| formula | space group | case | method | remark | result |
|---|---|---|---|---|---|
| RbBr(110) [Fm-3m]/WSe2(0001) [P63/mmc], fit 2 | - | - | ML-r²SCAN+rVV10 with HSE06 band edges | - | valence-band offset (RbBr minus WSe2) -1.54 eV |
| MgB9N | No. 166 | C-on-N substitution | ML-r²SCAN with HSE06 band edges | further charges may be stable | E(-1/0) - E_VBM 1.60 eV |
| amorphous Nd0.6Sr0.4O0.79N0.34 on GaN | - | - | ML-r²SCAN with hybrid band edges | a learned potential made the glass; this method failed a lab check; 4f levels left out | conduction band discontinuity (Nd0.6Sr0.4O0.79N0.34 relative to GaN) 0.32 eV |
| 1L PbI2/VN(100) | - | - | ML-r²SCAN+rVV10 | - | unrelaxed work of separation W_sep 0.29 J m⁻² |
| HfZr6As4P3 | No. 5 | - | ML-r2SCAN | - | shear elastic modulus 77 GPa |
| Zn3TeSe2 | Fdd2 | (010) surface, from the bulk band edges | ML-r²SCAN+rVV10 | - | ionization potential 5.69 eV |
| Si0.85B0.15O0.679N0.83 glass | - | - | ML-r²SCAN+rVV10 | a learned potential made the glass | E_form -1.77 eV atom⁻¹ |
| Be3Bi10Te3Se3 | P-4m2 | (114) surface | ML-BEEF-vdW, on RPBE's structures | - | adsorption energy ΔE_ads of OOH calculated with the BEEF-vdW functional 2.95 eV |
| Rb4Fe2O5 | P21/c | (100) surface, from the bulk band edges | ML-r²SCAN+U | - | ionization potential 3.03 eV |
| Ba3Mn4B2O12 | No. 1 | - | ML-r2SCAN | - | heat of formation -2.59 eV atom⁻¹ |
| Ba3Ra9Se4N4(11-1) surface | No. 1 | - | ML-r2SCAN | - | work function φ 2.15 eV |
| Mo3Tl/amorphous HfO2 interface | - | - | ML-r2SCAN | a learned potential made the glass; this method failed a lab check | Φ_m,eff 3.96 eV |
| La21Cu2P15O8 | No. 71 | - | ML-r2SCAN | - | B_0 80 GPa |
| SrAgCl5 | No. 2 | - | ML-r2SCAN | - | electronic contribution to the dielectric constant 4.84 |
| La3CuS5 | No. 62 | vacancy-mediated Cu self-diffusion, ion charge: 1, path: the easiest | ML-r²SCAN on a learned potential's paths | - | migration energy 1.19 eV |
| Fe42Co20Zr38 glass | - | - | ML-r2SCAN | a learned potential made the glass; the modulus is about 15% above a fully relaxed glass's | tensile modulus 102 GPa |
| KSrBiHfO6 | F-43m | (110) surface | ML-r2SCAN | - | ionization potential 6.24 eV |
| amorphous Si96Mg4 oxynitride with 16% N | - | - | ML-r²SCAN+rVV10 | a learned potential made the glass | tensile modulus 93 GPa |
| monolayer WSSe (Se side down) on PdBi2 | - | - | ML-r²SCAN+rVV10 with HSE06 band edges | this method failed a lab check | n-type SBH 0.66 eV |
| Ca2SiO4 | Fd-3m | Si vacancy | ML-HSE06 | further charges may be stable | E(0/+1) - E_VBM 1.45 eV |
| BiBe24Si15O64 | No. 8 | - | ML-r2SCAN | - | heat of formation -2.74 eV atom⁻¹ |
| AgTa0.75Nb0.25O3/KTa0.5Sb0.5O3 on Ba0.5Pb0.5TiO3(001) | - | - | an ML model of a dielectric-dependent hybrid + spin-orbit coupling | this method failed a lab check | valence-band offset (AgTa0.75Nb0.25O3 minus KTa0.5Sb0.5O3) 1.08 eV |
| Co4Sb4Se9S3 | No. 174 | - | ML-r2SCAN | - | effective mass of a hole (m*_h) 2.04 m0 |
| Sr2MgTe3 | No. 121 | - | ML-r2SCAN | - | direction-averaged coefficient of linear thermal expansion (CLTE) at 300 K 17.8 ×10⁻⁶ K⁻¹ |